Properties predicted by machine learning for materials that may not exist.

NbMo2O6 (P42/mnm) | ML-r²SCAN+rVV10 | interband ε2 (5 eV) 6.4